Formula	Space group	Method	Result
monoclinic Y₅NCl₈	No. 12	ML-DFT-r2SCAN	intraband plasma frequency 1.54 eV
rhombohedral Sr₂PdAl₃	No. 166	ML-DFT-r2SCAN	intraband plasma frequency 4.90 eV
tetragonal V₇Sn₈Pd₈Rh₈W	No. 119	ML-DFT-r2SCAN	intraband plasma frequency 2.01 eV
monoclinic Ca₂GeV	No. 11	ML-DFT-r2SCAN	intraband plasma frequency 1.57 eV
tetragonal LaGa₈Pd₄	No. 139	ML-DFT-r2SCAN	intraband plasma frequency 4.59 eV
orthorhombic CaSrMg₆	No. 38	ML-DFT-r2SCAN	intraband plasma frequency 4.54 eV
orthorhombic La₃Ag₂Zn₂Si₄	No. 71	ML-DFT-r2SCAN	intraband plasma frequency 2.88 eV
tetragonal Ag₂GaGeS₄	No. 82	ML-DFT-r2SCAN	intraband plasma frequency 1.63 eV
hexagonal Hf₃N	No. 194	ML-DFT-r2SCAN	intraband plasma frequency 3.18 eV
monoclinic TiV₂C₃	No. 11	ML-DFT-r2SCAN	intraband plasma frequency 4.07 eV
tetragonal Ti₂TcCu	No. 123	ML-DFT-r2SCAN	intraband plasma frequency 4.41 eV
orthorhombic Sb₅Au	No. 62	ML-DFT-r2SCAN	intraband plasma frequency 5.94 eV
orthorhombic ScPtBe	No. 63	ML-DFT-r2SCAN	intraband plasma frequency 4.84 eV
TaTi5Be4Hg3Rh	F-43m	ML-r2SCAN, from the Fermi surface	mean plasma frequency 1.49 eV
Magnéli phase violet tungsten oxide	-	ML-r2SCAN+U	intraband plasma frequency 2.79 eV
orthorhombic Ag₅Pt₆Mg	No. 71	ML-DFT-r2SCAN	intraband plasma frequency 5.92 eV
MgPt2Ge	P63/mmc	ML-r2SCAN+rVV10	intraband plasma frequency 5.93 eV
monoclinic Ag₂Cu₄In	No. 12	ML-DFT-r2SCAN	intraband plasma frequency 7.51 eV
monoclinic Pd₆Si₅	No. 11	ML-DFT-r2SCAN	intraband plasma frequency 3.55 eV
tetragonal La₂Ni₂Sn	No. 127	ML-DFT-r2SCAN	intraband plasma frequency 3.44 eV
ThRhSn	P-62m	ML-DFT-r2SCAN	intraband plasma frequency 2.05 eV
monoclinic Pd₄BCu	No. 15	ML-DFT-r2SCAN	intraband plasma frequency 4.74 eV
Sr8AlZnCuPd	P4/mmm	ML-DFT-r2SCAN	intraband plasma frequency 2.54 eV
tetragonal TiPt₉Ga₂	No. 123	ML-DFT-r2SCAN	intraband plasma frequency 3.36 eV
orthorhombic Nb₃Cu₂Ag₂	No. 69	ML-DFT-r2SCAN	intraband plasma frequency 4.96 eV
Ca2PdIrGe4	Amm2	ML-DFT-r2SCAN	intraband plasma frequency 4.67 eV
orthorhombic Ti₂VC₃	No. 71	ML-r2SCAN, from the Fermi surface	mean plasma frequency 4.71 eV
tetragonal Ba₂Mg₄Cr₅Fe₃Hg₁₈	No. 119	ML-DFT-r2SCAN	intraband plasma frequency 2.50 eV
triclinic Al₂GaFe₆Si₂P	No. 1	ML-DFT-r2SCAN	intraband plasma frequency 1.44 eV
orthorhombic Ag₅AuZn₆	No. 65	ML-DFT-r2SCAN	intraband plasma frequency 8.55 eV
Mn2GaAl	Pmmm	ML-DFT-r2SCAN	intraband plasma frequency 3.44 eV
monoclinic MgAg₂In₃	No. 12	ML-DFT-r2SCAN	intraband plasma frequency 6.48 eV